Neural-network predictions (not calculations):

| Crystal | Space group | System | Method | Remark | Result |
|---|---|---|---|---|---|
| I41md TaAs(101) on Ibam SiS2(010) | - | - | ML-r²SCAN+rVV10 with HSE06 band edges | this method failed a lab check | Schottky barrier height for electrons 1.41 eV |
| La2ONBr | C2/m | - | ML-r²SCANh | - | low-frequency dielectric constant 16.9 |
| glassy TiO2-Ta2O5-ZrO2-La2O3 (molar ratio 59.9:16.8:20.4:3) | - | - | ML-r2SCAN meta-GGA | a learned potential made the glass | low-frequency dielectric constant 25.2 |
| rhombohedral Bi2GeTe4(0001)/tetragonal NbIr(100) interface | - | - | ML-r²SCAN+rVV10 | this method failed a lab check | ideal work of separation 2.45 J/m^2 |
| Tl3Ta deposited on ZrO2 | - | - | ML-r2SCAN meta-GGA | a learned potential made the glass | unrelaxed interfacial separation energy per unit area 0.49 J/m^2 |
| glassy Na2O-doped SiO2 (2 mol% Na2O) | - | - | ML-r²SCAN+rVV10 | a learned potential made the glass | ΔEf -2.96 eV/atom |
| Cs3Ac3Nb2Al2Zn3O17 | C2/c | N on O's site | ML-r²SCAN+rVV10 with HSE06 band edges | further charges may be stable | (+/0) defect level above the top of the valence band 0.88 eV |
| Hf0.9Sc0.1O1.95 gate dielectric on 4H-SiC | - | - | ML-r²SCAN with hybrid band edges | a learned potential made the glass; this method failed a lab check | conduction band step from the semiconductor to the insulator 0.86 eV |
| amorphous Hf39Se40Zn21 oxide | - | - | ML-r²SCAN with HSE06's shift | a learned potential made the glass; this method failed a lab check | predicted optical gap E_opt from Tauc extrapolation 4.67 eV |
| C16H18Cl2O2Sn | P-1 | - | ML-r²SCAN+rVV10 | - | predicted band-gap energy 3.26 eV |
| Fm-3m Cu(110) on Fm-3m Cs2PbCl6(110) | - | - | ML-r²SCAN+rVV10 | this method failed a lab check | ideal work of separation 1.37 J/m^2 |
| Fm-3m BaF2(110) on Fm-3m Cu(111) | - | - | ML-r²SCAN+rVV10 | this method failed a lab check | ideal work of separation 0.56 J/m^2 |
| Er2HgO4 | C2 | (11-1) surface | ML-r2SCAN meta-GGA | - | surface energy γ 0.90 J/m^2 |
| InP/Hg0.25Mg0.75Se on Hg0.25Mg0.75Se(001) | - | - | ML-HSE06 with spin–orbit coupling | this method failed a lab check | valence band step from the second layer to the first layer 0.73 eV |
| AcPtBi | F-43m | - | ML-r2SCAN meta-GGA | - | ΔHf -1.10 eV/atom |
| BiScxIn1−xO3 (x = 0.75)/SrxPb1−xSnO3 (x = 0.5) interface, pseudomorphic on PbTiO3(001) | - | - | an ML model of a dielectric-dependent hybrid with spin–orbit coupling | this method failed a lab check | valence band step from the second layer to the first layer 0.37 eV |